Note: every value here is a machine-learned estimate of the named method's result; none was calculated or measured. Some random noise has been added.

System: the Nb-on-La substitution and Nb substituting for La on neighbouring sites in hexagonal La2O3; functional: ML-estimated HSE06; pair binding energy (energy of the isolated neutral defects minus that of the neutral pair): about 0.2 eV.
With exchange and correlation described by ML-estimated HSE06, the defect binding energy (pair and separate parts all uncharged, positive means bound) for a pair of adjacent defects in SiGe comprising the Mg-on-Si substitution and Sb on the Ge sublattice is 1.68 eV.
For the nearest-neighbour pair of the O monovacancy and Ag occupying one Mg site in MgO, the ML-estimated HSE06 neutral-state binding energy is 5.3 eV.
This section concerns the Co interstitial at the plane of contact between Ca and Si(110) (remark: an idealized interface), whose best-site segregation energy (interface minus semiconductor interior) in ML-estimated r2SCAN is -2.3 eV.
Turning to the LaSi/Ge(110) interface with an extra H atom between lattice sites (remark: an idealized interface), the ML-estimated r2SCAN dopant segregation energy amounts to -1.6 eV.
Applied to the interface between Al(111) and C49-type HfSi2(101) containing a sheet density of 9.4e14 F atoms per cm² (remark: not checked against measurements), ML-estimated r2SCAN gives the relaxed work of separation (cost per unit area of detaching the film, with the impurity on the more favourable face) as about 1.0 J/m².
ML-estimated r2SCAN puts the relaxed adhesion energy (work per area to split the interface, minimized over which surface keeps the impurity) for the Bi(0001)/Fe2P-type Pd2Si(0001) interface with S at a coverage of 1.67 ML (remark: not checked against measurements) at 0.1 J/m².
For the Cu interstitial at the boundary between SiGe(001) and a film of Sc5Si3 (remark: an idealized interface), the segregation energy (minimum dopant energy over interface sites minus its energy within the semiconductor) at the ML-estimated r2SCAN level of theory is -2.08 eV.
For the nearest-neighbour configuration of the Se_As substitutional defect and P at a site normally held by Ga in InGaAs2, we find the ML-estimated HSE06 binding energy (energy released when two neutral defects form a neutral pair) to be about 0.70 eV.
Applied to rhombohedral MoB2-type MoB2(01-12) covered first with B impurities at 1.0e15 cm⁻² and then with Ag(111) (remark: not checked against measurements), ML-estimated r2SCAN gives the interfacial work of separation (both surfaces relaxed, impurity retained by the one that binds it more strongly) as about 1.3 J/m2.
Our ML-estimated r2SCAN estimate of the interfacial work of separation for Ce(111) deposited over B at 4.5 atoms per nm² on rock salt-type ZrC(001) (remark: not checked against measurements) is 2.47 J/m².
The defect-defect binding energy for the nearest-neighbour configuration of interstitial O and the Mo_i defect in HfSiO4 (I41/amd) (remark: all defects neutral), according to ML-estimated HSE06, is 5.2 eV.
Here the minimum segregation energy (interface minus semiconductor interior, at the most favourable site) for substitutional Bi at the interface between VGe2 (CrSi2 type) and Si(111) (remark: an idealized interface) is given by ML-estimated r2SCAN as -1.2 eV.
With the ML-estimated r2SCAN functional, the relaxed work of separation (cost per unit area of detaching the film, with the impurity on the more favourable face) for a layer of W(110) on a substrate of Hf-ended HfB2(0001) (aluminium diboride structure) with F at a dose of 9.4e14 cm^-2 sandwiched between them (remark: not checked against measurements) works out to about 0.31 J/m2.
For reference, the ML-estimated HSE06 complex binding energy (sum of the two neutral formation energies minus that of the neutral pair) for H substituting for Si and the Fe_i defect side by side in SiGe, ordered as zinc blende (the real alloy is random) is 2.9 eV.
